Estimated by a model fitted to DFT

1. wurtzite AlN, $\mathrm{V_{Al}}$–$\mathrm{C_{i}}$ center: ML-estimated HSE binding energy E$_b$ (energy cost of separating the pair) for E$_F$ = E$_v$ + E$_g$/2 4.87 eV
2. α-quartz O$_2$Si, $\mathrm{Al_{Si}}$–$\mathrm{V_{Si}}$ center: ML-predicted HSE binding energy E$_b$ (energy cost of separating the pair) for neutral defects 1.82 eV
3. C [Fd-3m], O on C's site next to interstitial N: ML-HSE binding energy E$_b$ (energy cost of separating the pair) for ($\mathrm{O_{C}}$-$\mathrm{N_{i}}$)$^{×}$ from $\mathrm{O_{C}}^{×}$ + $\mathrm{N_{i}}^{×}$ 4.41 eV
4. zinc-blende SiGe [F-43m], B on Si's site next to Mg on Si's site, an ordered alloy: ML-HSE (remark: shallow levels aren't counted) (0/-) charge transition level above the VBM 0.12 eV
5. c-BN, $\mathrm{Hf_{B}}$–$\mathrm{Mg_{B}}$ center: surrogate HSE binding energy E$_b$ (energy cost of separating the pair) for neutral defects 5.3 eV
6. diamond cubic Si, $\mathrm{Ag_{Si}}$–$\mathrm{Cl_{i}}$ center: ML-estimated HSE binding energy E$_b$ (energy cost of separating the pair) for ($\mathrm{Ag_{Si}}$-$\mathrm{Cl_{i}}$)$^{×}$ from $\mathrm{Ag_{Si}}$′ + $\mathrm{Cl_{i}}^{•}$ 1.28 eV
7. zinc-blende CdTe [F$\bar{4}$3m], Cl diffusing interstitially, 3+ charge state: estimated r²SCAN migration barrier 0.89 eV
8. 3C-CSi [F$\bar{4}$3m], $\mathrm{B_{Si}}$–$\mathrm{Sn_{C}}$ center: estimated HSE binding energy E$_b$ (energy cost of separating the pair) for E$_F$ = E$_v$ + E$_g$/2 1.87 eV
9. zinc-blende TeZn [F$\bar{4}$3m], $\mathrm{V_{Te}}$-mediated $\mathrm{S_{Te}}$ diffusion, 2+ charge state: ML-r²SCAN migration barrier 1.41 eV
10. 2H-S$_2$W [P6$_3$/mmc], $\mathrm{Te_{S}}$–$\mathrm{C_{i}}$ center: ML-predicted HSE (remark: shallow levels aren't counted) (0/-) charge transition level above the VBM 1.36 eV
11. tetragonal GeO$_2$, $\mathrm{C_{O}}$–$\mathrm{Zn_{Ge}}$ center: ML-HSE binding energy E$_b$ (energy cost of separating the pair) for ($\mathrm{C_{O}}$-$\mathrm{Zn_{Ge}}$)$^{••••}$ from $\mathrm{C_{O}}^{••••}$ + $\mathrm{Zn_{Ge}}^{×}$ 5.06 eV
12. zinc-blende InP [F$\bar{4}$3m], Ru diffusing interstitially, 2+ charge state: ML-estimated r²SCAN migration barrier 1.38 eV
13. SnO [P4/nmm], C migration by the vacancy mechanism, tetragonal, on O's site, paired with a vacancy of O, charge 0: estimated r²SCAN migration barrier 1.48 eV
14. sinoite (N$_2$OSi$_2$), $\mathrm{Cu_{i}}$–$\mathrm{F_{i}}$ center: ML-HSE binding energy E$_b$ (energy cost of separating the pair) for ($\mathrm{Cu_{i}}$-$\mathrm{F_{i}}$)$^{•}$ from $\mathrm{Cu_{i}}^{•}$ + $\mathrm{F_{i}}^{×}$ 1.65 eV
15. monoclinic HfO$_2$, $\mathrm{N_{O}}$–$\mathrm{Sn_{Hf}}$ center: ML-predicted HSE (remark: shallow levels aren't counted) (5+/4+) charge transition level above the VBM 0.57 eV
16. monoclinic O$_2$Zr [P2$_1$/c], $\mathrm{Hf_{Zr}}$–$\mathrm{Zr_{i}}$ center: ML-estimated HSE binding energy E$_b$ (energy cost of separating the pair) for Fermi level at the host's own trapped hole's level 0.2 eV
17. hexagonal La$_2$O$_3$, $\mathrm{Li_{La}}$–$\mathrm{Mo_{La}}$ center: surrogate HSE (remark: shallow levels aren't counted) (+/0) charge transition level above the VBM 2.61 eV
18. HfO$_4$Si [I4$_1$/amd], $\mathrm{V_{O}}$–$\mathrm{K_{i}}$ center: ML-estimated HSE (remark: shallow levels aren't counted) (-/2-) charge transition level above the VBM 6.24 eV
19. periclase (MgO), $\mathrm{Cl_{O}}$–$\mathrm{Sn_{Mg}}$ center: surrogate HSE binding energy E$_b$ (energy cost of separating the pair) for ($\mathrm{Cl_{O}}$-$\mathrm{Sn_{Mg}}$)$^{•}$ from $\mathrm{Cl_{O}}^{•}$ + $\mathrm{Sn_{Mg}}^{×}$ 0.21 eV
20. cubic AsGa, $\mathrm{Cu_{Ga}}$–$\mathrm{Sc_{Ga}}$ center: estimated HSE binding energy E$_b$ (energy cost of separating the pair) for neutral defects 0.05 eV
21. anatase (O$_2$Ti), $\mathrm{As_{O}}$–$\mathrm{Be_{Ti}}$ center: ML-HSE binding energy E$_b$ (energy cost of separating the pair) for ($\mathrm{As_{O}}$-$\mathrm{Be_{Ti}}$)$^{•}$ from $\mathrm{As_{O}}^{•••}$ + $\mathrm{Be_{Ti}}$′′ 2.38 eV
22. tetragonal rutile O$_2$Sn, $\mathrm{Se_{O}}$–$\mathrm{Si_{Sn}}$ center: ML-predicted HSE (remark: shallow levels aren't counted) (4+/2+) charge transition level below the CBM 2.07 eV
23. β-N$_4$Si$_3$, $\mathrm{Ge_{Si}}$–$\mathrm{Li_{Si}}$ center: surrogate HSE binding energy E$_b$ (energy cost of separating the pair) for neutral defects 0.15 eV
24. wurtzite GaN, $\mathrm{Mo_{Ga}}$–$\mathrm{O_{i}}$ center: ML-predicted HSE binding energy E$_b$ (energy cost of separating the pair) for ($\mathrm{Mo_{Ga}}$-$\mathrm{O_{i}}$)$^{×}$ from $\mathrm{Mo_{Ga}}^{×}$ + $\mathrm{O_{i}}^{×}$ 1.57 eV
25. α-Al$_2$O$_3$, $\mathrm{S_{O}}$–$\mathrm{H_{i}}$ center: ML-HSE binding energy E$_b$ (energy cost of separating the pair) for p-type limit, E$_F$ = E$_v$ -0.99 eV
26. bixbyite In$_2$O$_3$ [Ia$\bar{3}$], Pt diffusing interstitially, neutral charge state: ML-r²SCAN migration barrier 1.37 eV
27. GaP [F-43m], Si migration by the interstitial mechanism, zinc-blende, charge +4: ML-r²SCAN migration barrier 1.97 eV
28. zincite (OZn), $\mathrm{C_{Zn}}$–$\mathrm{P_{O}}$ center: ML-HSE (remark: shallow levels aren't counted) (5+/4+) charge transition level below the CBM 2.32 eV
29. garnet Al$_5$O$_{12}$Y$_3$ [Ia$\bar{3}$d], Nb diffusing interstitially, 1+ charge state: ML-estimated HSE migration barrier 1.19 eV
30. β-Ga$_2$O$_3$ [C2/m], $\mathrm{Ti_{Ga}}$–$\mathrm{Mn_{i}}$ center: ML-estimated HSE (remark: shallow levels aren't counted) (+/0) charge transition level above the VBM 3.52 eV
31. diamond-cubic Ge [Fd$\bar{3}$m], $\mathrm{Cl_{i}}$–$\mathrm{F_{i}}$ center: surrogate HSE binding energy E$_b$ (energy cost of separating the pair) for n-type limit, E$_F$ = E$_c$ 0.69 eV
32. cuprite (Cu$_2$O), $\mathrm{Cd_{Cu}}$–$\mathrm{Nb_{Cu}}$ center: ML-estimated HSE binding energy E$_b$ (energy cost of separating the pair) for neutral defects 0.55 eV